ML-r²SCAN gives F3Co4Cu2 [C2/m] a visible light transmittance of a 10 nm film of 33.8 %.
ML-r²SCAN predicts that SrLa2AgAu2Al3 [Amm2] has a visible light transmittance of a 10 nm film of 25.0 %.
ML-r²SCAN predicts that Eu2MgTaO6 [Fm-3m] has a visible light transmittance of a 10 nm film of 93 %.
ML-r²SCAN gives Zr6Mn3AlPt3Rh15 [I-4m2] a visible light transmittance of a 10 nm film of 17.4 %.
ML-r2SCAN+rVV10 gives Ca4LaY3Se8 [R-3m] a visible light transmittance of a 10 nm film of 85.9 %.
ML-r²SCAN predicts that GdMg2Ag [Fm-3m] has a visible light transmittance of a 10 nm film of 31.6 %.
ML-r²SCAN gives Th8Te4Se3Fe [R-3m] a visible light transmittance of a 10 nm film of 50.2 %.
ML-r²SCAN predicts that Ti6BSb2 [P-62m] has a visible light transmittance of a 10 nm film of 29.5 %.
ML-r²SCAN gives HoCu4In [Fd-3m] a visible light transmittance of a 10 nm film of 14.6 %.
ML-r²SCAN gives Sr3AlGe3 [Imm2] a visible light transmittance of a 10 nm film of 35.5 %.
ML-r²SCAN predicts that Zr2Co12P7 [P-6] has a visible light transmittance of a 10 nm film of 20.9 %.
ML-r²SCAN gives PdAu8Ga6 [R-3] a visible light transmittance of a 10 nm film of 20.8 %.
ML-r2SCAN+rVV10 gives Ca3In4Bi4 [Immm] a visible light transmittance of a 10 nm film of 19.0 %.
ML-r²SCAN predicts that TiCuMg [P-62m] has a visible light transmittance of a 10 nm film of 24.9 %.
ML-r²SCAN gives Ta5VRu6 [Immm] a visible light transmittance of a 10 nm film of 13.0 %.
ML-r²SCAN gives La2Zn4AgAl3 [P-4m2] a visible light transmittance of a 10 nm film of 22.3 %.
ML-r2SCAN+rVV10 gives Sn6Te3Se2S [C2/m] a visible light transmittance of a 10 nm film of 9.0 %.
ML-r²SCAN gives Y3Sn2Pt [Cmm2] a visible light transmittance of a 10 nm film of 30.0 %.
ML-r²SCAN predicts that Cr2Pt5B [P3m1] has a visible light transmittance of a 10 nm film of 19.4 %.
ML-r²SCAN predicts that Y8Mg2Zr8InSnHg2 [C2/m] has a visible light transmittance of a 10 nm film of 25.4 %.
ML-r²SCAN gives Rh2Nb6Sn [C2/m] a visible light transmittance of a 10 nm film of 15.4 %.
ML-r²SCAN predicts that CaNb11Ga [C2] has a visible light transmittance of a 10 nm film of 20.3 %.
ML-r²SCAN gives W4Rh5Pd [P4/mmm] a visible light transmittance of a 10 nm film of 12.4 %.
ML-r²SCAN gives NbAgSn5Ge5Pd4 [P3] a visible light transmittance of a 10 nm film of 15.6 %.
ML-r²SCAN predicts that CaCd [Cmcm] has a visible light transmittance of a 10 nm film of 49.2 %.
ML-r²SCAN predicts that Sn12In [I4/mmm] has a visible light transmittance of a 10 nm film of 11.6 %.
ML-r²SCAN predicts that ZrNi6Cu [Fmmm] has a visible light transmittance of a 10 nm film of 19.7 %.
ML-r²SCAN gives Ir7PtRh4W8 [R-3] a visible light transmittance of a 10 nm film of 11.4 %.
ML-r²SCAN gives La14Ti7V32Fe [R-3m] a visible light transmittance of a 10 nm film of 16.3 %.
ML-r2SCAN+rVV10 predicts that Y8CN3 [P4/mmm] has a visible light transmittance of a 10 nm film of 51.7 %.
ML-r2SCAN+rVV10 predicts that Sr2ScTe3 [P41] has a visible light transmittance of a 10 nm film of 79.0 %.
ML-r2SCAN+U+rVV10 predicts that cubic sodium tungsten bronze (NaWO3) has a visible light transmittance of a 10 nm film of 91 %.